Estimates for ideal, clean interfaces

estimated r²SCAN+rVV10 predicts that Hf₅Ge₃(10-10) on an Ag₂SO₄(011) substrate (remark: this method failed a lab check: work of separation) has a work of separation of 2.79 J/m².
estimated r²SCAN+rVV10 gives Ta₂Si(211) on a GdTaO₄(010) substrate (remark: this method failed a lab check: work of separation) a work of separation of 1.45 J/m².
estimated r²SCAN+rVV10 predicts that Ti₃B₄(001) on a CaCrO₄(110) substrate (remark: this method failed a lab check: work of separation) has a work of separation of 2 J/m².
estimated r²SCAN+rVV10 predicts that Cu₃Au(111) on an Ag₃Sn(100) substrate has a work of separation of 2.15 J/m².
estimated r²SCAN+rVV10 predicts that R-3m KYS2(0001) on P4/nmm LaOF(101) has a work of separation of 0.37 J/m².
estimated r²SCAN+rVV10 gives Fm-3m KCl(100) on F-43m ZnSe(110) a work of separation of 0.24 J/m².
estimated r²SCAN+rVV10 gives ThN(100) on an In(001) substrate a work of separation of 1.49 J/m².
estimated r²SCAN+rVV10 gives Os(0001) on a RuAl(110) substrate a work of separation of 5.52 J/m².